crystal	symmetry	case	theory	remark	result
K3TlPr4Te8	R-3m, rhombohedral	neutral praseodymium-site vacancy, Pr-rich	ML-r²SCAN+rVV10	-	defect formation energy 6.85 eV
Th5Sc3	Cmmm	(010) surface	ML-r2SCAN	-	work function 3.37 eV
Mg9VS3O10	P21, monoclinic	hydrogen in an interstitial position	ML-r²SCAN+rVV10 with HSE06 band edges	further charges may be stable	transition level above valence band (+1/0) 1.24 eV
AgRuF6	R-3, rhombohedral	at 300 kelvin	ML-r2SCAN	-	isotopically pure lattice thermal conductivity 0.91 W/(m K)
Sr2Pt2Zn3	C2/m, monoclinic	-	ML-r2SCAN	-	shear modulus 27.5 GPa
amorphous ZrAlTaTiOx (Zr:Al:Ta:Ti = 35:34:16:15)	-	-	ML-r²SCAN+rVV10	a learned potential made the glass	density 5.15 g/cm³
K2PaI2Br4	C2/m, monoclinic	-	ML-r²SCAN+rVV10	-	estimated band gap 1.21 eV
SrHfV2O8	C2/m	-	ML-r²SCAN+U	-	shear modulus 33.5 GPa